Neural-network predictions for materials that may not exist (not calculations).

## SeTeZr(10-12) surface in P3m1
ML-r2SCAN+D4 results
surface formation energy: 0.38 J m-2